Estimates for ideal, clean interfaces

Within estimated r2SCAN+rVV10, L12 ThRh3(110) on top of cubic CdS(110) (remark: this method failed a lab check: work of separation) is found to have a work of separation per unit area of 2.52 J/m2.

Within estimated r2SCAN+rVV10, Pnma LaBO3(101) on Fm-3m NaI(100) is found to have a work of separation per unit area of 0.4 J/m2.

Within estimated r2SCAN+rVV10, orthorhombic V3B4(001) on top of orthorhombic BiInO3(110) (remark: this method failed a lab check: work of separation) is found to have a work of separation per unit area of 2.06 J/m2.

Sb(0001)/RhSi(110) was studied in estimated r2SCAN+rVV10 (remark: this method has passed no lab check, and failed one on pairs that react), where its interface separation energy equals 0.93 J/m2.

Within estimated r2SCAN+rVV10, bcc Nb(110) on top of fcc Rh(110) is found to have a work of separation per unit area of 5.76 J/m2.

I-42d CuGaSe2(101) on R-3m CsICl2(01-12) was studied in estimated r2SCAN+rVV10, where its work of separation per unit area equals 0.38 J/m2.

Within estimated r2SCAN+rVV10, tetragonal NbP(101) on top of β-YSF(0001) (remark: this method failed a lab check: work of separation) is found to have a work of separation per unit area of 0.95 J/m2.

tetragonal Zr2Si(211) on top of orthorhombic SrSn(010) was studied in estimated r2SCAN+rVV10, where its work of separation per unit area equals 1.3 J/m2.